{"formula": "monoclinic CuNbO3", "sg": "P2_1/c", "case": "(0 1 0) face, from the bulk band edges", "xc": "ML-HSE06", "ionization potential (IP) [eV]": 6.30}
{"formula": "monoclinic V2W3O14", "sg": "P2/c", "xc": "ML-r2SCAN+U", "G-modulus [GPa]": 47.1}